Surrogate-model predictions

compound	functional	remark	work of separation W_sep [J/m^2]
Zn (0001) coating on lithium metasilicate-structured Li₂SiO₃ (100)	ML-r2SCAN+rVV10	this method failed a lab check: a work of adhesion's change between two substrates	0.5
cubic ScSb (100)/tetragonal AcOBr (001) interface	ML-r2SCAN+rVV10	this method failed a lab check: work of separation	0.6
cubic MgSe₂ (100)/orthorhombic SrZnO₂ (101) interface	ML-r2SCAN+rVV10	-	0.5
I4/mcm TiSb2(110) on P63mc MoN(11-20)	ML-r2SCAN+rVV10	-	2.9
cubic LaMg₃ (100)/cubic ThRh₃ (110) interface	ML-r2SCAN+rVV10	-	3.8
rhombohedral CaSnO₃ (011̄2)/orthorhombic Sr₂Ta₂O₇ (010) interface	ML-r2SCAN+rVV10	-	1.1
tetragonal SnO₂ (100)/rhombohedral GaGeTe (0001) interface	ML-r2SCAN+rVV10	-	0.3
Fm-3m Pt(110) on Pm-3m ScAl3(111)	ML-r2SCAN+rVV10	-	4.9
Tl (0001) coating on rutile-structured RuO₂ (101)	ML-r2SCAN+rVV10	this method has passed no lab check, and failed one on pairs that react	1
cubic LiBr (100)/orthorhombic BaNb₂O₆ (021) interface	ML-r2SCAN+rVV10	-	0.5
tetragonal Ba₂Nb₅O₉ (001)/cubic PmPo (100) interface	ML-r2SCAN+rVV10	-	1.2
tetragonal Ba₂Nb₅O₉ (001)/hexagonal AlTi₄N₃ (0001) interface	ML-r2SCAN+rVV10	-	2.5
TiN (001) coating on rock salt-structured NaF (001)	ML-r2SCAN+rVV10	this method failed a lab check: a work of adhesion's change between two substrates	0.4
hexagonal Ti₃Se₄ (101̄0)/tetragonal Hf₃Si₂ (110) interface	ML-r2SCAN+rVV10	-	2.9
orthorhombic LaLuO₃ (100)/orthorhombic Sr₂Nb₂O₇ (010) interface	ML-r2SCAN+rVV10	-	1.2
hexagonal Sm (0001)/cubic BP (110) interface	ML-r2SCAN+rVV10	this method failed a lab check: work of separation	2.9
orthorhombic Cu₃Ge (100)/rhombohedral Sb (0001) interface	ML-r2SCAN+rVV10	-	0.9
P6222 NbGe2(0001) on Im-3m K(111)	ML-r2SCAN+rVV10	-	0.9
Fddd Ag2SeO4(001) on Cmc21 Al4CO4(110)	ML-r2SCAN+rVV10	-	1.1
tetragonal Sn (100)/cubic Ni₃Si (110) interface	ML-r2SCAN+rVV10	-	3.3
TiSi₂ (010) [Cmcm]/orthorhombic K₂PtS₂ (001) interface	ML-r2SCAN+rVV10	this method failed a lab check: work of separation	0.4
orthorhombic Nb₂C (201)/cubic TiC (100) interface	ML-r2SCAN+rVV10	-	3.9
C2/c Ta6S(001) on Fm-3m NaI(110)	ML-r2SCAN+rVV10	this method failed a lab check: work of separation	0.7
cubic V (100)/orthorhombic V₃B₄ (112) interface	ML-r2SCAN+rVV10	-	4.7